Estimated by a model fitted to DFT

ML-predicted r2SCAN+rVV10 gives a C2/m TaSb2(20-1)/Pnma HfSi(001) junction a work of separation of 1.6 J/m².
ML-predicted r2SCAN+rVV10 gives a Pm-3m ScAl3(111)/P42/mnm SnO2(101) junction (remark: this method failed a lab check: work of separation) a work of separation of 4.19 J/m².